The numbers that follow are not calculations or measurements: all are machine-learned estimates of what the specified method would give. Some random noise has been added.

Note that the estimated HSE06 complex binding energy (sum of the two neutral formation energies minus that of the neutral pair) for substitutional Mg on the Ge site directly beside a single Br atom replacing O in GeO2 (P42/mnm) is about 4.3 eV.
The estimated HSE06 binding energy for the 1NN complex of the Bi-on-W substitution with the Pd interstitial in bulk 2H-WS2 (remark: all defects neutral) is about 1.6 eV.
Estimated HSE06 puts the neutral binding energy (referenced to the two isolated neutral defects, positive if pairing is favoured) for an interstitial Pd atom adjacent to the Au_Ga substitutional defect in β-Ga2O3 at 3.2 eV.
For the film-substrate work of separation (including relaxation, with the impurity remaining on the surface where it is more stable) for the Pt3Sn(111)/V-ended VB2(0001) (aluminium diboride structure) junction incorporating 0.19 ML of N (remark: not checked against measurements), the estimated r2SCAN value is 2.9 J/m².
Our estimated HSE06 estimate of the neutral-pair binding energy (positive when the pair is more stable than its separate neutral parts) for a single B interstitial directly beside substitutional Ni on the Si site in silicon is about 3.73 eV.
At the estimated HSE06 level, the pair binding energy (neutral charge states, negative if unbound) for interstitial H and Ag occupying one Sn site side by side in rutile SnO2 is about 2.51 eV.
The interstitial trapping energy for a monovacancy with three P substituted in its first shell in Si (Fd-3m) after capturing Ag at an interstitial site (remark: all defects neutral), according to estimated HSE06, is 4.1 eV.
Modelling the nearest-neighbour pair of Al on the Si sublattice and H at a site normally held by Ge in SiGe (F-43m) (remark: all defects neutral) with estimated HSE06, one finds that the defect-pair binding energy is 1.5 eV.
In estimated HSE06, the neutral binding energy (referenced to the two isolated neutral defects, positive if pairing is favoured) associated with substitutional Br on the Se site and a single Li adatom in adjacent positions in the monolayer MoSe2 lattice is 1.1 eV.
We report the estimated r2SCAN+rVV10 work of adhesion (energy per area to part the interface into relaxed surfaces, leaving the impurity where the energy is lower) for the NiAl(110)/Al-ended 211 MAX-type Ti2AlC(0001) boundary decorated with H at 11.3 atoms per nm² (remark: this method has passed no lab check, and failed one on pairs that react) as 1.8 J/m2.
[estimated HSE06] The binding energy (cost of moving the two defects far apart, all species neutral) for the O vacancy as a nearest neighbour of substitutional C on the O site in Cu2O is 0.7 eV.
In the case of Li substituting for Mg in the first coordination shell of the Br_O substitutional defect in rock-salt MgO, the neutral-state binding energy from estimated HSE06 is 5.9 eV.
When interstitial B at the Y5Ge3/Si(111) interface (remark: an idealized interface) is treated with estimated r2SCAN, the segregation energy (minimum dopant energy over interface sites minus its energy within the semiconductor) is -3.1 eV.
The entry for the Rh(001)/CaF2(111) (fluorite structure) stack with F at an areal density of 3.9 nm^-2 between the layers (remark: this method failed a lab check: a work of adhesion's change between two substrates) records the estimated r2SCAN+rVV10 relaxed separation work as 0.6 J/m2.
Estimated relaxed separation work (lower of the values for leaving the impurity on the film or on the substrate) for TiN(001) deposited over P at 0.41 monolayer coverage on Ti-ended 312 MAX-type Ti3SiC2(0001) (remark: not checked against measurements) (estimated r2SCAN): 0.8 J/m².
The relaxed work of separation (impurity left on the energetically preferred surface) that estimated r2SCAN+rVV10 assigns to the CuZn(110)/fluorite-type CoSi2(111) boundary decorated with 6.1 atoms/nm² of P (remark: this method has passed no lab check, and failed one on pairs that react) is 2.31 J/m².
The estimated r2SCAN result for the segregation energy of the ZrVSi/Si(001) heterointerface hosting Cr at an interstitial site (remark: an idealized interface) is about -2.3 eV.
Estimated r2SCAN+rVV10 predicts the work of separation (relaxed, with the impurity staying on whichever surface gives the lower energy) for Pt(111) in contact with ZnO(11-20) (wurtzite structure) across an interface containing H at 13.8 atoms per nm² (remark: this method failed a lab check: a work of adhesion's change between two substrates) to be 1.8 J/m².
